{"formula": "Y2CaCo5B2", "sg": "P4/mbm, #127", "xc": "ML-DFT (r2SCAN)", "maximum plasma frequency [eV]": 2.91}
{"formula": "Sr2Ta4Zn2C3", "sg": "P-3m1, #164", "xc": "ML-DFT (r2SCAN)", "maximum plasma frequency [eV]": 3.66}
{"formula": "Zr5Fe3", "sg": "P4/mmm, #123", "xc": "ML-DFT (r2SCAN)", "maximum plasma frequency [eV]": 4.10}
{"formula": "SrCu9Zn2", "sg": "I41/amd", "xc": "ML-DFT (r2SCAN)", "maximum plasma frequency [eV]": 5.30}
{"formula": "Rh4Ga21", "sg": "P4/m, #83", "xc": "ML-DFT (r2SCAN)", "maximum plasma frequency [eV]": 3.46}
{"formula": "Ni15RhIn4", "sg": "P4/mmm, #123", "xc": "ML-DFT (r2SCAN)", "maximum plasma frequency [eV]": 3.87}
{"formula": "La2TiCu3Ge4", "sg": "P-4m2, #115", "xc": "ML-DFT (r2SCAN)", "maximum plasma frequency [eV]": 3.26}
{"formula": "Rh5Cu2Sn", "sg": "Pbam, #55", "xc": "ML-DFT (r2SCAN)", "maximum plasma frequency [eV]": 3.64}
{"formula": "MgGa5Fe6BiAu2", "sg": "C2/m, #12", "xc": "ML-DFT (r2SCAN)", "maximum plasma frequency [eV]": 3.75}
{"formula": "Pd3CuAg2", "sg": "Cmmm, #65", "xc": "ML-DFT (r2SCAN)", "maximum plasma frequency [eV]": 6.33}
{"formula": "MgZrCo2", "sg": "P4/mmm", "xc": "ML-DFT (r2SCAN)", "maximum plasma frequency [eV]": 3.77}
{"formula": "Hf3Nb2Ir3", "sg": "Immm, #71", "xc": "ML-DFT (r2SCAN)", "maximum plasma frequency [eV]": 5.31}